Estimates from a network trained on simulations (not simulated directly)

ML-DFT (r2SCAN) run on SOF2 (P21) finished: largest thickness coupling k2 = 5.09 %
ML-DFT (r2SCAN) run on C8H13NO3S (P21) finished: largest thickness coupling k2 = 0.77 %
ML-r2SCAN+rVV10 and r2SCAN run on Mo3O4S4W (P3m1) finished: largest thickness coupling k2 = 0.15 %
ML-r2SCAN+rVV10 and r2SCAN run on AlBi2CuS6 (R3) finished: largest thickness coupling k2 = 13.40 %
ML-DFT (r2SCAN) run on BiCo2GaHf2 (I-42m) finished: largest thickness coupling k2 = 0.31 %
ML-r2SCAN and PBEsol+U run on BiF6Sb (Pmn21) finished: largest thickness coupling k2 = 22.04 %
ML-DFT (r2SCAN) run on Ba4F14Zn3 (P-62m) finished: largest thickness coupling k2 = 0.95 %
ML-r2SCAN and HSE06 run on Mn(AsH4)2 (P-4n2) finished: largest thickness coupling k2 = 0.00 %
ML-DFT (r2SCAN) run on Cs3ReH8 (I-42m) finished: largest thickness coupling k2 = 0.87 %
ML-r2SCAN+rVV10 and r2SCAN run on Ga2STe2 (Imm2) finished: largest thickness coupling k2 = 1.65 %
ML-DFT (r2SCAN) run on CrMnO8Rb3 (R3m) finished: largest thickness coupling k2 = 0.19 %
ML-DFT (r2SCAN) run on AgS8Tm5 (I-4) finished: largest thickness coupling k2 = 1.21 %
ML-DFT (r2SCAN) run on Al4In3Rh4Sb7Sc4 (I-42d) finished: largest thickness coupling k2 = 0.26 %
ML-r2SCAN+rVV10 and r2SCAN run on AlInSe2Te2Zn (P1) finished: largest thickness coupling k2 = 0.50 %
ML-r2SCAN and HSE06 run on O3V (Imm2) finished: largest thickness coupling k2 = 9.12 %
ML-DFT (r2SCAN) run on B3NaNi4O9 (Ama2) finished: largest thickness coupling k2 = 0.26 %